## Sc2AuN3 in #15
ML-r2SCANh results
high-frequency dielectric constant: 9.6

## β-Al1.5Ga0.5O3/β-In0.25Ga1.75O3 heterojunction, (−201) orientation, at the in-plane lattice constant of β-Al0.5In0.25Ga1.25O3
an ML model of a dielectric-dependent hybrid with spin–orbit coupling results
remark: this method failed a lab check
valence band step from β-In0.25Ga1.75O3 to β-Al1.5Ga0.5O3: -0.46 eV

## monolayer BiOI on TiS2
ML-r2SCAN+rVV10 results
unrelaxed work of adhesion: 0.23 J/m²

## KPaN2 in R-3m
ML-r²SCAN results
valence-band hole effective mass: 1.26 m_0

## carbon in aluminum at 900 K
ML-r²SCAN results
free energy of grain boundary segregation: -0.45 eV

## non-crystalline strontium titanium silicon oxide (Ti/(Sr+Ti+Si) = 0.32, Si/(Sr+Ti+Si) = 0.18)
an ML model of a learned potential results
mass density (ρ): 4.04 g/cm^3

## KNa2Au2 in #100
ML-r²SCAN results
enthalpy of formation: -0.24 eV per atom

## Yb2Cu2NiGe3 in I4/mmm
ML-r²SCAN results
bulk modulus K: 94 GPa

## Hf3AsN3 in P-31m
ML-HSE06 results
predicted band gap: 0.18 eV

## Sr4Ta2O9 in P-4n2, Ta and Sr on each other's sites, charge: 0
ML-r²SCAN results
defect formation energy E_form of a closely spaced antisite pair: 3.22 eV

## crystalline TaW–a-Al2O3 interface, interfacial oxygen 7 nm⁻²
ML-r²SCAN results
remark: a learned potential made the glass
unrelaxed W_sep: 1.72 J/m²

## SrFeO2Br in C2/m
ML-r²SCAN results
remark: without LO-TO splitting
ω_max(Γ): 664 cm-1

## KCu2MoBr8 in P-1
ML-r2SCAN+U+rVV10 results
predicted band gap: 0.48 eV

## crystalline NbRe–a-HfO2 interface
ML-r²SCAN results
remark: a learned potential made the glass; this method failed a lab check
WF_eff: 3.98 eV

## Al2PuCl8 in #15
ML-r2SCAN+rVV10 results
average electron effective mass: 6.9 m_0

## Ca3In2Si3O12 garnet, Ga substituting for Si
ML-r2SCAN with HSE06 band edges results
remark: further charges may be stable
trap level Et − Ev (0/-): 1.50 eV

## Cd0.4375Mg0.5625Se/InP on AlSb(110)
ML-HSE06 with spin–orbit coupling results
remark: this method failed a lab check
conduction band step from Cd0.4375Mg0.5625Se to InP: -0.53 eV

## TbCd5Si2Te9As in P-6m2, (10-11) surface
ML-r2SCAN+rVV10 results
remark: 4f levels left out
ionization potential (IP): 5.13 eV

## (010) Ba4Ru3O10 surface in #64, from the bulk band edges
ML-HSE06 results
ionization potential (IP): 3.15 eV

## mercury(II) sulfide in #154, Li substituting for Hg
an ML model of the study of a defect (r2SCAN+rVV10, against HSE06's band edges) results
remark: further charges may be stable
E_form (mid-gap Fermi level, growth conditions favoring the defect): 0.49 eV

## cubic SnF3(111)/tetragonal K2PtCl4(201) heterojunction
ML-r2SCAN+rVV10 with HSE06 band edges results
valence band step from K2PtCl4 to SnF3: -0.88 eV

## β-Al0.5In0.25Ga1.25O3/β-AlGaO3 heterojunction, (−201) orientation, at the in-plane lattice constant of β-Al0.5Ga1.5O3
an ML model of a dielectric-dependent hybrid with spin–orbit coupling results
remark: this method failed a lab check
conduction band step from β-Al0.5In0.25Ga1.25O3 to β-AlGaO3: 0.60 eV

## Cd6As4O13F in #8
ML-r²SCAN results
shear modulus: 21.9 GPa

## K2Pb(SO4)2 in R-3m, Tm on K's site
ML-r2SCAN with HSE06 band edges results
remark: further charges may be stable; 4f levels left out
trap level Et − Ev (+/0): 4.60 eV